Surrogate-model predictions

* bixbyite In2O3, beryllium atom occupying an indium site next to silicon on the indium site: estimated HSE06 (remark: shallow levels aren't counted) location of ε(+2/+1) above the valence band edge 0.89 eV
* 4H-SiC [P63mc], one N atom in an interstitial position directly beside Cu occupying one Si site: ML-estimated HSE06 (remark: shallow levels aren't counted) position of the +1/0 level above the VBM 0.31 eV